Estimates, from a fitted model

Columns: ML-estimated Debye temperature θ_D [K]; ML-estimated enthalpy of formation [eV/atom]
Mg3Hg0.8955Bi0.597Sb0.4975Te0.01, 224 -0.29
Y3Si, 296 -0.55
NbTbTe2, 214 -1.02
DyRuGa3, 316 -0.63
Fe0.82Co0.18Sb2S4, 242 -0.37
ZrSb2Pd, 237 -0.77
TmCoNi, 259 -0.38
B2Te3, 188 0.06